Neural-network predictions for possibly hypothetical materials

[ML-HSE06 + spin-orbit coupling] In0.3125Al0.125Ga0.5625As0.25P0.75/In0.125Al0.875As0.625P0.375 grown on GaAs(001) (remark: this method failed a lab check): valence band discontinuity ΔEv (positive if higher in In0.3125Al0.125Ga0.5625As0.25P0.75) = 0.24 eV
[ML-hybrid DFT (HSE06)] Cs2TcO3F3 (Cmc21, No. 36): predicted bandgap = 4.43 eV
[ML-hybrid DFT (HSE06)] La7GdBr3F21 (P4/m, No. 83): electronic dielectric constant = 2.86
[ML-RPBE] SmCa2As2(103) surface (I4/mmm, No. 139): DFT (RPBE) adsorption energy for O* = -2.25 eV
[ML-r2SCAN+rVV10 with HSE06 band edges] monolayer GeS on TaN(110) (remark: this method failed a lab check): Schottky barrier Φn = 1.22 eV
[ML-DFT (r2SCAN)] largely disordered LuZr/a-HfO2 stack, with 2 O/nm² at the interface (remark: a learned potential made the glass): unrelaxed Wad = 4.39 J/m²
[ML-hybrid DFT (HSE06)] amorphous Si72Ta16Sr12 oxide (remark: a learned potential made the glass): predicted band gap (tail states included) = 5.16 eV
[ML-r2SCAN+rVV10 with HSE06 band edges] CaZn2Sb2 (P-3m1, No. 164), vacancy on the Zn sublattice (remark: further charges may be stable): acceptor ionization energy (0/-1) = 0.00 eV
[ML-DFT (r2SCAN)] BSeBr (Pbca): me* = 1.21 m0
[ML-r2SCAN+rVV10] ZnGeAsP (Cc, No. 9): B0 = 80 GPa
[ML-HSE06 + spin-orbit coupling] In0.1875Al0.8125Sb/In0.875Ga0.125P grown on InP(001) (remark: this method failed a lab check): conduction band discontinuity ΔEc (positive if higher in In0.875Ga0.125P) = -0.51 eV
[ML-r2SCAN+rVV10] Sb(0001)–LaScO3(010) (orthorhombic perovskite type) interface (remark: this method failed a lab check): interfacial cleavage energy = 0.79 J/m²
[ML-RPBE] CuAu3Te4(11-2) surface (C2/m, No. 12): CO adsorption energy using the revised PBE functional of Hammer, Hansen and Nørskov = -0.23 eV
[ML-r2SCAN+rVV10 with HSE06 band edges] Cu(111)–Li2O(110) (antifluorite type) interface: Schottky barrier Φn = 3.66 eV
[ML-r2SCAN+rVV10] K(110)–MoN(10−10) (δ-MoN type) interface (remark: this method failed a lab check): interfacial cleavage energy = 1.05 J/m²
[ML-DFT (r2SCAN)] Y3V3Cu2Pd3Au12 (P-4m2, No. 115): B0 = 134 GPa
[ML-DFT (r2SCAN)] Y5Pd4Si6 (Immm, No. 71), neutral vacancy on the Y sublattice, in the yttrium-rich limit: defect formation enthalpy ΔHf = 4.05 eV
[ML-r2SCAN+rVV10] indium-selenium glass (15 at.% In and 85 at.% Se) (remark: a learned potential made the glass): formation energy E_f = -0.13 eV per atom
[ML-r2SCAN+rVV10] C3H7N4Cl (C2/c, No. 15): formation energy per atom = -0.25 eV per atom
[ML-r2SCAN with HSE06 band edges] VRh3/AlGaN2(0001) interface (remark: this method failed a lab check): Schottky barrier Φn = 2.36 eV
[ML-r2SCAN+rVV10 with HSE06 band edges] film of VIr3(100) (Pm-3m) on Li2CeN2(0001) (P-3m1) (remark: this method failed a lab check): Schottky barrier Φn = 0.63 eV
[ML-DFT (r2SCAN)] TlCuZn12S14 (P312) (remark: without LO-TO splitting): highest optical phonon frequency at Γ = 343 cm^-1
[ML-DFT (r2SCAN)] Sr6Ag6Sn4Te15O12 (R3, No. 146), temperature: 300: isotopically pure average lattice thermal conductivity at 300 K (r2SCAN, BTE) = 0.43 W m⁻¹ K⁻¹
[ML-DFT (r2SCAN)] CrO(PoO4) (P-1, No. 2): predicted bandgap = 1.91 eV